Machine-learning estimates, not calculations

monoclinic zirconia [#14], barium–sulfur defect pair (BaZr–SO)
functional: surrogate HSE
binding energy (positive if they attract) (Ba_Zr(0) + S_O(+4) → Ba_Zr–S_O(+4)): 3.3 eV

α-alumina, titanium–iron defect pair (Ti_Al–Fe_i)
functional: ML-HSE
binding energy (positive if they attract) (Ti_Al(-1) + Fe_i(0) → Ti_Al–Fe_i(-1)): 0.81 eV

zircon-type hafnium silicate, germanium–lanthanum defect pair (GeHf–LaHf)
functional: ML-predicted HSE
binding energy (positive if they attract) (Fermi level at the conduction band's bottom): -0.39 eV

cuprite (cuprous oxide), bromine–nitrogen defect pair (Br_O–N_i)
functional: ML-estimated HSE
binding energy (positive if they attract) (Br_O(+1) + N_i(-1) → Br_O–N_i(0)): 0.72 eV

tetragonal germanium dioxide, lanthanum–vacancy defect pair (LaGe–VO)
functional: ML-estimated HSE
binding energy (positive if they attract) (La_Ge(-1) + v_O(+2) → La_Ge–v_O(+1)): 2.12 eV

beta-Ga2O3 [C2/m], F on O's site next to Mo on Ga's site
functional: ML-HSE
binding energy (positive if they attract) (F_O(+1) + Mo_Ga(+2) → F_O–Mo_Ga(+3)): -0.94 eV

wurtzite zinc oxide [#186], germanium–zinc defect pair (Ge_Zn–Zn_i)
functional: ML-predicted HSE
binding energy (positive if they attract) (between neutral defects): 1.02 eV

rutile SnO2 [P42/mnm], Be on Sn's site next to a vacancy of Sn
functional: ML-estimated HSE
binding energy (positive if they attract) (Be_Sn(-2) + v_Sn(-1) → Be_Sn–v_Sn(-3)): 0.34 eV

alpha-quartz silica, phosphorus–fluorine defect pair (P_O–F_i)
functional: ML-HSE
binding energy (positive if they attract) (Fermi level at the conduction band's bottom): -0.35 eV

ordered Hf0.5Zr0.5O2 [#7], rhenium–tungsten defect pair (ReHf–WHf), ordered alloy structure
functional: ML-estimated HSE
binding energy (positive if they attract) (Re_Hf(-2) + W_Hf(-3) → Re_Hf–W_Hf(-5)): -0.05 eV

monoclinic hafnium oxide, indium–lanthanum defect pair (InHf–LaHf)
functional: ML-estimated HSE
binding energy (positive if they attract) (In_Hf(+1) + La_Hf(0) → In_Hf–La_Hf(+1)): 1.25 eV

diamond cubic Si [Fd-3m], B on Si's site next to interstitial vanadium (V, which isn't a vacancy)
functional: estimated HSE
binding energy (positive if they attract) (B_Si(-1) + vanadium_i(+2) → B_Si–vanadium_i(+1)): 0.96 eV

wurtzite gallium nitride, scandium–nitrogen defect pair (Sc_Ga–N_i)
functional: surrogate HSE
binding energy (positive if they attract) (between neutral defects): 0.52 eV

zinc-blende indium phosphide [#216], gallium–lithium defect pair (Ga_In–Li_i)
functional: ML-HSE
binding energy (positive if they attract) (Fermi level at the valence band's top): 0.01 eV

wurtzite aluminum nitride [#186], lithium–phosphorus defect pair (LiAl–PN)
functional: ML-HSE
binding energy (positive if they attract) (Li_Al(0) + P_N(0) → Li_Al–P_N(0)): 2.47 eV

alpha-germanium, boron–zinc defect pair (BGe–ZnGe)
functional: ML-estimated HSE
binding energy (positive if they attract) (B_Ge(-1) + Zn_Ge(-2) → B_Ge–Zn_Ge(-3)): -0.6 eV

zinc-blende gallium arsenide [#216], boron–lithium defect pair (BGa–LiGa)
functional: estimated HSE
binding energy (positive if they attract) (B_Ga(0) + Li_Ga(-2) → B_Ga–Li_Ga(-2)): 0.05 eV

IGZO [#10], tantalum–tantalum defect pair (TaIn–TaIn), ordered alloy structure
functional: ML-predicted HSE
binding energy (positive if they attract) (Ta_In(+2) + Ta_In(+2) → Ta_In–Ta_In(+4)): -0.79 eV

boron nitride [#216], sulfur–lithium defect pair (S_N–Li_i)
functional: estimated HSE
binding energy (positive if they attract) (Fermi level at mid-gap): -0.92 eV

cubic yttrium oxide, lutetium–fluorine defect pair (Lu_Y–F_i)
functional: estimated HSE
binding energy (positive if they attract) (Lu_Y(0) + F_i(+1) → Lu_Y–F_i(+1)): 0.13 eV

4H-SiC [P63mc], C on Si's site next to Te on Si's site
functional: estimated HSE
binding energy (positive if they attract) (C_Si(0) + Te_Si(+1) → C_Si–Te_Si(+1)): 0.51 eV

zinc-blende SiGe [F-43m], N on Ge's site next to interstitial O, an ordered alloy
functional: ML-estimated HSE
binding energy (positive if they attract) (Fermi level at the conduction band's bottom): 0.97 eV

cubic cadmium telluride, chlorine–titanium defect pair (ClTe–TiCd)
functional: ML-estimated HSE
binding energy (positive if they attract) (Cl_Te(+1) + Ti_Cd(0) → Cl_Te–Ti_Cd(+1)): 0.42 eV

sinoite (disilicon dinitride oxide), tantalum–hydrogen defect pair (Ta_Si–H_i)
functional: ML-estimated HSE
binding energy (positive if they attract) (Ta_Si(-1) + H_i(-1) → Ta_Si–H_i(-2)): 0.27 eV

cubic diamond (carbon), boron–silicon defect pair (BC–SiC)
functional: ML-HSE
binding energy (positive if they attract) (B_C(-1) + Si_C(0) + 2 h⁺ → B_C–Si_C(+1)): 0.58 eV

rhombohedral lanthanum aluminate, hafnium–chlorine defect pair (Hf_Al–Cl_i)
functional: ML-predicted HSE
binding energy (positive if they attract) (Hf_Al(+1) + Cl_i(-1) → Hf_Al–Cl_i(0)): 0.57 eV

anatase (titanium dioxide), phosphorus–sodium defect pair (P_Ti–Na_i)
functional: surrogate HSE
binding energy (positive if they attract) (between neutral defects): 0.48 eV

α-SnO [P4/nmm], Hf on Sn's site next to Y on Sn's site
functional: estimated HSE
binding energy (positive if they attract) (Fermi level at the conduction band's bottom): 0.03 eV

cubic BAs [F-43m], Ca on B's site next to Cl on As's site
functional: surrogate HSE
binding energy (positive if they attract) (between neutral defects): 2.57 eV

bixbyite indium oxide [#206], silver–carbon defect pair (AgIn–CIn)
functional: ML-estimated HSE
binding energy (positive if they attract) (Ag_In(0) + C_In(+1) → Ag_In–C_In(+1)): 1.1 eV

zinc-blende ZnSe [F-43m], interstitial Co next to interstitial Cr
functional: surrogate HSE
binding energy (positive if they attract) (Co_i(0) + Cr_i(0) → Co_i–Cr_i(0)): 0.48 eV

CaF2 [Fm-3m], Cd on Ca's site next to Sc on Ca's site
functional: ML-HSE
binding energy (positive if they attract) (Cd_Ca(0) + Sc_Ca(+1) → Cd_Ca–Sc_Ca(+1)): 0.18 eV